Estimates for ideal, clean interfaces

crystal, method, remark, result
Ru(0001)–Sc-ended aluminium diboride-structured ScB₂(11−21) interface, surrogate r²SCAN+rVV10, "this method has passed no lab check, and failed one on pairs that react", ideal work of separation (W_sep) 3.22 J m-2
Nb₅Te₄(100)/Co₂FeAl(111) interface, surrogate r²SCAN+rVV10, -, separation work 1.97 J m-2
Ba₂ZnBi₂(010)/Ag₂BaSnSe₄(001) interface, surrogate r²SCAN+rVV10, -, separation work 0.63 J m-2
SrO(100)/AgTaF₆(001) interface, surrogate r²SCAN+rVV10, -, separation work 0.97 J m-2
bcc W(111)/Nb(110) interface, surrogate r²SCAN+rVV10, -, separation work 4.86 J m-2
Im-3m Mo(100) on P4/nmm ZrS(001), surrogate r²SCAN+rVV10, -, separation work 2.57 J m-2
tetragonal PbTiO₃(100)/VFeSb(110) interface, surrogate r²SCAN+rVV10, -, separation work 1.62 J m-2
Ta₂N(10-10)/Ti₅Te₄(110) interface, surrogate r²SCAN+rVV10, -, separation work 1.92 J m-2
CoSi₂(110)/hexagonal NbN(10-10) interface, surrogate r²SCAN+rVV10, -, separation work 2.56 J m-2
Ti₅Si₄(101)/Na₂S(110) interface, surrogate r²SCAN+rVV10, this method failed a lab check: work of separation, separation work 1.01 J m-2
Ag(110)/InGaSb₂(100) [zincblende (110)] interface, surrogate r²SCAN+rVV10, this method failed a lab check: work of separation, separation work 1.22 J m-2
Bi₂Te₃(0001)/SrTiO₃(110) interface, surrogate r²SCAN+rVV10, -, separation work 0.3 J m-2
LiAlSi(110)/BeTe(110) interface, surrogate r²SCAN+rVV10, -, separation work 1.44 J m-2
Ta₂Si(101)/hexagonal CdS(11-20) interface, surrogate r²SCAN+rVV10, this method failed a lab check: work of separation, separation work 1.94 J m-2
MgBr₂(0001)/AgInO₂(11-20) interface, surrogate r²SCAN+rVV10, -, separation work 0.32 J m-2
Hf(0001) on ZrSi(210) (FeB structure), surrogate r²SCAN+rVV10, "this method has passed no lab check, and failed one on pairs that react", ideal work of separation (W_sep) 3.7 J m-2
Im-3m Ta(110) on Fd-3m MgCu2(110), surrogate r²SCAN+rVV10, -, separation work 3.52 J m-2
PdS₂(001)/Cu₂ZnSnS₄(001) interface, surrogate r²SCAN+rVV10, -, separation work 0.55 J m-2
Nb(110)–TiAl-ended antiperovskite-structured Ti₃AlC(001) interface, surrogate r²SCAN+rVV10, "this method has passed no lab check, and failed one on pairs that react", ideal work of separation (W_sep) 3.41 J m-2
R-3m PtCoO2(01-12) on I4/mmm In(110), surrogate r²SCAN+rVV10, -, separation work 1.64 J m-2
Ni₂Si(001)/Ta₃Al₂C(110) interface, surrogate r²SCAN+rVV10, -, separation work 4.52 J m-2
Ni₃Sn₄(100)/Mo₂GaC(0001) interface, surrogate r²SCAN+rVV10, -, separation work 3.79 J m-2
CaMg₂As₂(0001)/Sm₂O₂S(0001) interface, surrogate r²SCAN+rVV10, -, separation work 0.91 J m-2
Nb₆C₅(021)/LaCd(100) interface, surrogate r²SCAN+rVV10, -, separation work 3.07 J m-2